Calculated results with some random noise added

Calculations on a vacancy of P next to interstitial H in zinc-blende GaP with approximate HSE06 (remark: v_P–H_i can rearrange into a lower defect; v_P can rearrange into a lower defect) yield a binding energy, neutral complex from neutral partners of 2.64 eV. Calculations on Sn occupying one Si site next to the Sn_Si substitutional defect in α-quartz SiO2 with approximate HSE06 yield a complex binding energy for total charge 0 of -0.03 eV.